{"compound": "amorphous S₂₇Se₃₇Si₃₆", "method": "ML-r²SCAN+rVV10", "remark": "a learned potential made the glass", "energy of formation [eV/atom]": -0.45}
{"compound": "amorphous Zr₀.₈₁La₀.₁₉O₁.₉₀₅", "method": "ML-r²SCAN+rVV10", "remark": "a learned potential made the glass", "energy of formation [eV/atom]": -3.71}
{"compound": "amorphous Sc₂O₃-doped HfO₂ (16.3 mol% Sc₂O₃)", "method": "ML-r²SCAN+rVV10", "remark": "a learned potential made the glass", "energy of formation [eV/atom]": -3.76}
{"compound": "amorphous Zr40Al37Hf23 oxynitride with 72% N", "method": "ML-r²SCAN+rVV10", "remark": "a learned potential made the glass", "energy of formation [eV/atom]": -2.08}